Values estimated by a neural network

ZnO(101̄0) covered by PdSb / ML-r²SCAN with HSE06 band edges (remark: this method failed a lab check) / Schottky barrier height for electrons: 0.17 eV
6H-SiC(0001) covered by ZrB₁₂ / ML-r²SCAN with HSE06 band edges (remark: this method failed a lab check) / Schottky barrier height for electrons: 0.61 eV
Ti3Ga on InAs(001) / ML-r²SCAN with HSE06 band edges (remark: this method failed a lab check) / Schottky barrier height for electrons: -0.43 eV
Ti3SiC2 on GaN(000-1) / ML-r²SCAN with HSE06 band edges (remark: this method failed a lab check) / Schottky barrier height for electrons: 0.30 eV
Si(111) covered by ZrB₁₂, with segregated H / ML-r²SCAN with HSE06 band edges (remark: this method failed a lab check) / Schottky barrier height for electrons: 0.38 eV
Cd₂SeTe(001) covered by ErPt₂ / ML-r²SCAN with HSE06 band edges (remark: this method failed a lab check; 4f levels left out) / Schottky barrier height for electrons: -0.15 eV
H-terminated diamond(111) covered by TaB₂ / ML-r²SCAN with HSE06 band edges (remark: this method failed a lab check) / Schottky barrier height for electrons: 4.87 eV
Ti2Ga on Ga2AsSb(001) / ML-r²SCAN with HSE06 band edges (remark: this method failed a lab check) / Schottky barrier height for electrons: 0.09 eV
LuB2 on Ga2AsP(001) / ML-r²SCAN with HSE06 band edges (remark: this method failed a lab check) / Schottky barrier height for electrons: 0.78 eV
4H-SiC(0001̄) covered by Y / ML-r²SCAN with HSE06 band edges (remark: this method failed a lab check) / Schottky barrier height for electrons: 2.21 eV
β-Ga₂O₃(2̄01) covered by Zr₂Pd / ML-r²SCAN with HSE06 band edges (remark: this method failed a lab check) / Schottky barrier height for electrons: -0.27 eV
Cd₂SeTe(001) covered by ZrB₁₂ / ML-r²SCAN with HSE06 band edges (remark: this method failed a lab check) / Schottky barrier height for electrons: -0.08 eV
β-Ga₂O₃(010) covered by Y₅Si₃ / ML-r²SCAN with HSE06 band edges (remark: this method failed a lab check) / Schottky barrier height for electrons: 0.08 eV
BP(110) covered by Hf₂Ni / ML-r²SCAN with HSE06 band edges (remark: this method failed a lab check) / Schottky barrier height for electrons: 1.17 eV
NbS on 6H-SiC(000-1) / ML-r²SCAN with HSE06 band edges (remark: this method failed a lab check) / Schottky barrier height for electrons: 1.22 eV
Si(110) covered by Ti₂Ga₃, with segregated Au / ML-r²SCAN with HSE06 band edges (remark: this method failed a lab check) / Schottky barrier height for electrons: 0.47 eV
AlGaSb₂(001) covered by LuSi / ML-r²SCAN with HSE06 band edges (remark: this method failed a lab check) / Schottky barrier height for electrons: 0.32 eV
ZrC on AlGaN2(10-10) / ML-r²SCAN with HSE06 band edges (remark: this method failed a lab check) / Schottky barrier height for electrons: 1.65 eV
AlGaN₂(0001) covered by Zr₂Cu / ML-r²SCAN with HSE06 band edges (remark: this method failed a lab check) / Schottky barrier height for electrons: 1.40 eV
N-terminated diamond(100) covered by VCoSi / ML-r²SCAN with HSE06 band edges (remark: this method failed a lab check) / Schottky barrier height for electrons: 3.33 eV
ZnO(101̄0) covered by LaPb₃ / ML-r²SCAN with HSE06 band edges (remark: this method failed a lab check) / Schottky barrier height for electrons: -0.27 eV
Mo3S4 on GaN(0001) / ML-r²SCAN with HSE06 band edges (remark: this method failed a lab check) / Schottky barrier height for electrons: 0.43 eV
YAg on GaAs(001) / ML-r²SCAN with HSE06 band edges (remark: this method failed a lab check) / Schottky barrier height for electrons: 0.24 eV
Cd₂SeTe(110) covered by Fe₃Si / ML-r²SCAN with HSE06 band edges (remark: this method failed a lab check) / Schottky barrier height for electrons: -0.20 eV